Machine-learning estimates, not calculations

## Pnma ZrGe(010) on Fm-3m Pd(111)
ML-estimated r2SCAN+rVV10 results
W_sep: 4 J m⁻²